Compound & Space group & Case & Functional & Remark & Result \\
\hline
Pd$_{8}$AsS$_{7}$ & P1, #1 & (01$\bar{1}$) surface & ML-r2SCAN+D4 & - & work function 5.4 eV \\
AlCaF$_{5}$ & C2/c, #15 & - & ML-PBE0 & - & static permittivity 5.8 \\
TiAl(101)/N-ended δ-MoN-structured MoN(11$\bar{2}$0) stack & - & - & ML-r2SCAN+rVV10 & this method failed a lab check & work of separation 3.5 J/m² \\
Fe$_{2}$MoO$_{6}$ & P$\bar{3}$1m, #162 & - & ML-r2SCAN+U & - & energy of formation -1.7 eV/atom \\
Mn$_{2}$Cu$_{2}$IrPtS$_{8}$ & R3, #146 & - & ML-HSE06 & - & predicted band gap 0.0 eV \\
AcCl3 & P63/m & Zr on Ac's site & ML-r2SCAN+rVV10 with HSE06 band edges & further charges may be stable & transition level above valence band (+1/0) 3.4 eV \\
Ca$_{2}$ZrS$_{4}$ & Pbam, #55 & - & ML-r²SCAN & - & electronic permittivity 6.1 \\
Na2Ra·5H2O & Cmcm & (100) surface & ML-r²SCAN & - & ionization energy 5.0 eV \\
NaZnFeF$_{6}$ & P$\bar{3}$1c, #163 & - & ML-r2SCAN+U & without LO-TO splitting & top optical phonon 540 cm-1 \\
Rh$_{3}$InC & Pm$\bar{3}$m, #221 & - & ML-r²SCAN & - & mean linear thermal expansion at 300 K 9 ppm/K \\
amorphous Si80Al11Sc9 oxynitride with 30% N & - & - & an ML model of a learned potential & - & density 2.7 g/cm³ \\
MgZrAl$_{4}$V$_{2}$O$_{12}$ & C2/c, #15 & - & ML-r2SCAN+U & - & mean electron mass 16 m_e \\
Zr$_{3}$Y in contact with a-Al$_{2}$O$_{3}$, with 7 interfacial O atoms per nm² & - & - & ML-r²SCAN & a learned potential made the glass; this method failed a lab check & effective work function 3.3 eV \\
iridium & Fm$\bar{3}$m, #225 & dilute solid solution of calcium & ML-r²SCAN & - & heat of solution from its element 0.8 eV \\
Ca2PtO4 & P4122 & - & ML-HSE06 & - & predicted band gap 3.6 eV \\
YCrWO$_{6}$ & P$\bar{1}$, #2 & - & ML-PBEsol+U & - & static permittivity 19 \\
In0.6875Ga0.3125As0.6875Sb0.3125/CdSe on GaSb(001) & - & - & ML-HSE06 + SOC & this method failed a lab check & hole barrier from the first layer into the second 1.1 eV \\
glassy SiO$_{2}$-BaO-CaO-B$_{2}$O$_{3}$ (molar ratio 55.6:23.5:13.9:7) & - & - & ML-r2SCAN+rVV10 & a learned potential made the glass & formation energy -3.1 eV/atom \\
largely disordered Hf$_{3}$Rh in contact with a-Al$_{2}$O$_{3}$ & - & - & ML-r²SCAN & a learned potential made the glass; this method failed a lab check & effective work function 3.6 eV \\
Y$_{3}$Ir$_{2}$Ge & P4/mmm, #123 & - & ML-r²SCAN & - & bulk modulus 108 GPa \\
YSc$_{3}$AlIn$_{3}$Te$_{12}$ & P$\bar{1}$, #2 & - & ML-r2SCAN and r2SCAN+rVV10 & - & static permittivity 15 \\
LiCdAlTe3 & I-42d & (110) surface & ML-r²SCAN & - & ionization energy 5.8 eV \\
P-6m2 NbN(10-10) on P42/nmc HfO2(100) & - & - & ML-r2SCAN+rVV10 with HSE06 band edges & this method failed a lab check & electron barrier 3.2 eV \\
ZrCo$_{6}$ReSiPd$_{2}$ & F$\bar{4}$3m, #216 & (110) surface & ML-r²SCAN & - & adsorption energy of O by r2SCAN -1.6 eV \\